| Crystal | Space group | System | Theory | Remark | Result |
|---|---|---|---|---|---|
| BeGaVO4 | Pnma | - | ML-HSE06 hybrid DFT | - | predicted energy gap 2.98 eV |
| monolayer TiS3 on W(100) | - | - | ML-r2SCAN+rVV10 with HSE06 band edges | this method failed a lab check | electron barrier height -0.04 eV |
| CaZn2In | Fm-3m | - | ML-r2SCAN meta-GGA | - | modulus of rigidity 25.5 GPa |
| HfNi4As4 | I4/mmm | - | ML-r2SCAN+rVV10 | - | predicted energy gap 0.00 eV |
| Ca3InFe3Si2Ni3 | P4/mmm | - | ML-r2SCAN meta-GGA | - | Drude plasma frequency 2.45 eV |
| Y2Sc5ZnIn7 | P6_3/mmc | - | ML-r2SCAN meta-GGA | - | enthalpy of formation -0.53 eV per atom |
| amorphous As24Si16Se32Sb28 | - | - | an ML model of a learned potential | - | density 4.52 g/cm³ |
| ScCo4Ga3 | P4/mmm | - | ML-r2SCAN meta-GGA | - | compression modulus 147 GPa |
| glassy Ga25.6Zr12O62.4 | - | - | ML-r2SCAN+rVV10 | a learned potential made the glass | formation energy -2.58 eV per atom |
| Nb3Mg/a-ZrO2 | - | - | ML-r2SCAN meta-GGA | a learned potential made the glass | rigid work of separation 2.43 J m-2 |
| KTlAc2Te4 | P2/m | - | ML-HSE06 hybrid DFT | - | predicted energy gap 1.95 eV |
| LaCuTeS | P2_1/c | La on the Cu site | ML-r2SCAN with HSE06 band edges | further charges may be stable | donor level (+/0) above Ev 1.04 eV |
| Fe2TiO5 | C2/c | at 300 K | ML-r2SCAN meta-GGA | - | isotopically pure κph 5.1 W m-1 K-1 |
| InH4SbO6 | Pna2_1 | - | ML-r2SCAN+rVV10 | - | hole eff. mass 9.5 m0 |
| Sr2Fe3 | P-3m1 | - | ML-HSE06 hybrid DFT | - | predicted energy gap 0.00 eV |
| Al0.3125Ga0.6875As0.75P0.25/In0.25Al0.6875Ga0.0625As interface on a (110) GaAs substrate | - | - | ML-HSE06 + spin-orbit coupling | this method failed a lab check | conduction band offset ΔEc (positive if lower in Al0.3125Ga0.6875As0.75P0.25) -0.19 eV |